Surrogate-model predictions

## fluorite CaF2, complex of substitutional sulfur on the fluorine sublattice and an extra, interstitial potassium atom
ML-estimated HSE06 results
fixed-charge binding energy for S_F(0) + K_i(+1) → S_F–K_i(+1): 0.35 eV

## rutile GeO2 (space group P42/mnm), substitutional Te on the O sublattice beside B on the Ge site
ML-HSE06 results
remark: shallow levels aren't counted
(+1/0) level measured from the valence band maximum: 1.8 eV

## monoclinic Ga2O3, nearest-neighbour pair of an extra Cr atom between lattice sites and a vacancy left by a missing O atom
ML-predicted HSE06 results
remark: shallow levels aren't counted
charge transition level (+5/+4) below the conduction band minimum: 3.34 eV

## alpha-quartz SiO2 (space group P3221), Be_Si-Cu_i pair
ML-predicted HSE06 results
fixed-charge binding energy for Be_Si(-2) + Cu_i(+1) → Be_Si–Cu_i(-1): 3.26 eV

## InGaZnO4 (space group P2/m), complex of substitutional Sr on the In sublattice and a vacant Ga site, an ordered alloy
ML-HSE06 results
binding energy with the Fermi level at mid-gap: 0.58 eV

## bixbyite Sc2O3, substitutional Ca on the Sc sublattice next to Zr at a Sc site
estimated HSE06 results
remark: shallow levels aren't counted
0/-2 charge-state transition energy above the VBM: 5.43 eV

## 4H-SiC, nearest-neighbor pair of a Sn_C substitution and calcium at a silicon site
ML-estimated HSE06 results
remark: shallow levels aren't counted
ε(+1/0) measured down from the conduction band edge: 2.35 eV

## BAs, Ni_i(+2), zinc-blende
surrogate r2SCAN results
energy barrier for diffusion (excluding formation): 1.61 eV

## Si2N2O, +3 state of the interstitial W atom, orthorhombic
ML-predicted r2SCAN results
migration enthalpy: 1.13 eV

## Al2O3 (space group C2/m), Nb hopping via vacancies, θ-phase, on Al's site, paired with a vacancy of Al, charge -2
ML-r2SCAN results
activation energy for migration: 2.73 eV

## wurtzite ZnO (space group P63mc), Li on Zn's site next to O on Zn's site
ML-HSE06 results
remark: shallow levels aren't counted
+1/0 level relative to the VBM: 1.34 eV

## wurtzite GaN, nearest-neighbor pair of potassium in place of one gallium atom and cadmium at a gallium site
estimated HSE06 results
remark: shallow levels aren't counted
+1/0 level relative to the VBM: 0.37 eV

## Hf0.5Zr0.5O2 in hafnia's polar orthorhombic form, with Hf and Zr in alternate (001) planes, complex of the Ca_Hf substitutional defect and B occupying one Hf site at nearest-neighbour separation
ML-HSE06 results
remark: shallow levels aren't counted
transition level above valence band (+1/0): 0.84 eV

## anatase TiO2 (space group I41/amd), Si at a site normally held by Ti in the first coordination shell of the H_i defect
ML-estimated HSE06 results
binding energy (positive if they attract) (Si_Ti(0) + H_i(+1) → Si_Ti–H_i(+1)): 0.24 eV

## bixbyite Y2O3, complex of Ba replacing an Y atom and Zr substituting for Y
ML-HSE06 results
remark: shallow levels aren't counted
E(+1/0) − E_VBM: 0.62 eV

## HfSiO4 (space group I41/amd), Al on the Hf sublattice paired with the Hf_Si substitutional defect at nearest-neighbour distance
ML-estimated HSE06 results
defect-pair binding energy for Al_Hf(-1) + Hf_Si(0) → Al_Hf–Hf_Si(-1): 0.56 eV